formula & functional & remark & unrelaxed work of adhesion [J/m²] \\
\hline
SnSi on amorphous Al2O3 & ML-r2SCAN & a learned potential made the glass & 0.81 \\